Within ML-HSE06 + SOC, the interface of In₀.₂₅Al₀.₁₈₇₅Ga₀.₅₆₂₅As with GaAs, pseudomorphic on In₀.₆₈₇₅Ga₀.₃₁₂₅P(001) (remark: this method failed a lab check) is found to have a valence band offset Ev(In₀.₂₅Al₀.₁₈₇₅Ga₀.₅₆₂₅As) − Ev(GaAs) of -0.14 eV.

NaYMnO₄ [Pbcm] was studied in ML-r²SCAN, where its conduction-band effective mass equals 0.77 m0.

Cu3Zr8AlO16 [P-4m2] was studied in ML-r²SCAN+U, where its G equals 53 GPa.

Within ML-r²SCAN, melt-quenched amorphous In₀.₆₇Ga₀.₁₄Ge₀.₁₂Zn₀.₀₇Ox (remark: a learned potential made the glass) is found to have a static k value of 14.6.